Surrogate-model predictions

| crystal | functional | remark | result |
|---|---|---|---|
| ZrNi₃ (0001) [P6₃/mmc] with a Zn (101̄0) [P6₃/mmc] overlayer | ML-predicted r²SCAN+rVV10 | - | work of interfacial separation 3.25 J/m² |
| Pm-3m ScPt3(110) on I-42d CuAlSe2(110) | ML-predicted r²SCAN+rVV10 | this method failed a lab check: work of separation | work of interfacial separation 2.1 J/m² |
| P6/mmm LaCu2(10-11) on Fd-3m PrPt2(100) | ML-predicted r²SCAN+rVV10 | - | work of interfacial separation 2.72 J/m² |
| Fm-3m NdSb(100) on R-3m Bi2Te3(0001) | ML-predicted r²SCAN+rVV10 | this method failed a lab check: work of separation | work of interfacial separation 0.41 J/m² |
| Ga₂O₃ (011̄2) [R3̄c] with a FeSn (202̄1) [P6/mmm] overlayer | ML-predicted r²SCAN+rVV10 | this method failed a lab check: work of separation | work of interfacial separation 1.26 J/m² |
| TaIr₃ (111) [Pm3̄m] with a PrMg (100) [Pm3̄m] overlayer | ML-predicted r²SCAN+rVV10 | - | work of interfacial separation 3.49 J/m² |
| Co (0001) [P6₃/mmc] with a V₃Ge (111) [Pm3̄n] overlayer | ML-predicted r²SCAN+rVV10 | - | work of interfacial separation 4.33 J/m² |
| Pt3Sn(111) on ZrO2(110) (polar orthorhombic hafnia structure) | ML-predicted r²SCAN+rVV10 | this method failed a lab check: a work of adhesion's change between two substrates | work of separation (WoS) 1.47 J/m² |
| Hf₃AlN (001) [Cmcm] with a HoS (100) [Fm3̄m] overlayer | ML-predicted r²SCAN+rVV10 | - | work of interfacial separation 1.84 J/m² |
| P4/mmm CuAu(110) on R3m Sb2TeSe2(0001) | ML-predicted r²SCAN+rVV10 | this method failed a lab check: work of separation | work of interfacial separation 0.95 J/m² |
| TaB (111) [Cmcm] with a HfB₂ (0001) [P6/mmm] overlayer | ML-predicted r²SCAN+rVV10 | - | work of interfacial separation 5.7 J/m² |
| AlAs (110) [F4̄3m] with a CsPbF₃ (110) [Pm3̄m] overlayer | ML-predicted r²SCAN+rVV10 | - | work of interfacial separation 1 J/m² |